According to ML-r2SCAN, Pd₁₈In₄₁Sc₅Yb₆ in P1̄ has an estimated bandgap of 0.00 eV.

According to ML-r2SCAN, AuPd₄LaSi in P4/mmm has a plasma energy of 3.93 eV.

According to ML-r2SCAN+U+rVV10, nickel orthovanadate (Ni₃V₂O₈) in P2₁/c has a shear elastic modulus of 64 GPa.

At the ML-HSE06 + spin-orbit coupling level, the junction between Zn₀.₄₃₇₅Hg₀.₅₆₂₅S and In₀.₁₂₅Ga₀.₈₇₅As₀.₅₆₂₅P₀.₄₃₇₅, coherently strained to (001)-oriented GaAs (remark: this method failed a lab check) shows a conduction band offset of the second layer with respect to the first layer of 0.93 eV.